None of the values below was calculated or measured; each is a machine-learned estimate of what the named method would yield. Some random noise has been added.

Modelling Sb on a host lattice site at the junction of Rh and Si(001) (remark: an idealized interface) with ML-r2SCAN, one finds that the segregation energy per dopant atom is -0.88 eV.
Result for the nearest-neighbour configuration of a vacancy on the Al sublattice and an interstitial Ti atom in zinc-blende AlAs, ML-HSE06 level, binding energy (separated minus paired, all defects neutral): about 4.73 eV.
Next is Rh(111) on Ga2O3(010) (β-gallia structure) with 3.6 atoms of B per square nanometre where the two meet (remark: this method failed a lab check: a work of adhesion's change between two substrates), where ML-r2SCAN+rVV10 puts the film-substrate work of separation (including relaxation, with the impurity remaining on the surface where it is more stable) at 2.78 J/m2.
The defect binding energy (pair and separate parts all uncharged, positive means bound) that ML-HSE06 assigns to La substituting for C next to H substituting for C in diamond is about 7.6 eV.
